| crystal | space group | case | theory | lattice thermal conductivity [W/(m K)] |
|---|---|---|---|---|
| BeAlAsSe | #160 | at T = 300 K | ML-r²SCAN | 60 |
| ordered Ga0.2Al0.8As | #156 | at T = 300 K | ML-r2SCAN+rVV10 | 47 |
| MnGaPSe | #160 | at T = 300 K | ML-r2SCAN+rVV10 | 18.5 |
| Ca4Zn2W2Se9O3 | #14 | at T = 300 K | ML-r²SCAN | 0.95 |
| Pd2Ga2O7 (palladium gallium oxide) | #227 | at T = 300 K | ML-r²SCAN | 8.2 |
| BaAl3V3CrO14 | #12 | at T = 300 K | ML-r2SCAN+U | 4.0 |
| MnV2O7 (manganese vanadium oxide) | #2 | at T = 300 K | ML-r2SCAN+U | 6.1 |
| GeI2Br | #12 | at T = 300 K | ML-r2SCAN+rVV10 | 0.41 |
| CoHfF6 (cobalt hafnium fluoride) | #148 | at T = 300 K | ML-r2SCAN+U | 3.09 |
| GeMnSeO4 | #91 | at T = 300 K | ML-r2SCAN+U | 5.2 |
| NaLaS2 (sodium lanthanum sulfide) | #166 | at T = 300 K | ML-r²SCAN | 3.03 |
| SrPoGe2O7 | #14 | at T = 300 K | ML-r²SCAN | 2.00 |
| Ge3Te2Se3S | #119 | at T = 300 K | ML-r2SCAN+rVV10 | 1.23 |
| BaYAgSe2S | P21 | at 300 K | ML-r²SCAN | 1.51 |
| BiAgO3 (bismuth silver oxide) | #14 | at T = 300 K | ML-r²SCAN | 2.12 |
| RaY2O4 (radium yttrium oxide) | #63 | at T = 300 K | ML-r²SCAN | 6.2 |
| SrZnOSe | #186 | at T = 300 K | ML-r²SCAN | 5.1 |
| Na2TiBr4 (sodium titanium bromide) | #55 | at T = 300 K | ML-r2SCAN+U | 0.86 |
| InCl3 | C2/m | at 300 K | ML-r2SCAN+rVV10 | 2.27 |
| Sr2NiO2Cl2 | #139 | at T = 300 K | ML-r²SCAN | 4.0 |
| CsGaSi6Ge3Mo2O14 | #82 | at T = 300 K | ML-r²SCAN | 2.52 |
| Rb3CoO3 (rubidium cobalt oxide) | #2 | at T = 300 K | ML-r2SCAN+U | 0.96 |
| PuZn2BiO7 | P42nm | at 300 K | ML-r²SCAN | 2.88 |
| BaAu2SiS4 | #23 | at T = 300 K | ML-r2SCAN+rVV10 | 1.50 |
| Hf3Se2S4 | P4mm | at 300 K | ML-r²SCAN | 6.8 |
| Li4NbAlSO9 | #147 | at T = 300 K | ML-r²SCAN | 3.9 |
| As4P20Ru3 | P21 | at 300 K | ML-r2SCAN+rVV10 | 11.4 |
| AgGa2AsSe2 | #2 | at T = 300 K | ML-r²SCAN | 1.37 |
| SnS (tin sulfide) | #186 | at T = 300 K | ML-r2SCAN+rVV10 | 2.28 |
| CoSnO(BO3) | #62 | at T = 300 K | ML-r2SCAN+U | 5.2 |
| YNbF6 (yttrium niobium fluoride) | #132 | at T = 300 K | ML-r²SCAN | 2.77 |
| SrGa2SnO6 | R3 | at 300 K | ML-r2SCAN+U | 4.3 |